Estimated by a model fitted to DFT

At the ML-r2SCAN+rVV10 level, Fm-3m PrH2(111) on Pnma BaCl2(001) (remark: this method failed a lab check: work of separation) shows a work of separation of 0.41 J/m².

At the ML-r2SCAN+rVV10 level, the TiPtGe (110) [F$\bar{4}$3m]/Ba$_{2}$ZnO$_{3}$ (001) [C2/c] interface shows a work of separation of 1.86 J/m².